These calculated values have been blurred a little, so none is exact

compound	space group	system	method	remark	result
ferroelectric orthorhombic HfO2	-	Al on Hf's site next to La on Hf's site	approximate HSE06	the host may rearrange around Al_Hf–La_Hf(0)	neutral binding energy 1.82 eV
wurtzite GaN	P63mc	Mn_Ga-Be_i pair	approximate HSE06	-	binding energy for all-neutral constituents 3.05 eV
theta-Al2O3	-	Ga substituting for Al paired with a Si atom occupying an Al site	approximate HSE06	-	binding energy (positive if they attract) (Fermi level at the conduction band's bottom) 0.42 eV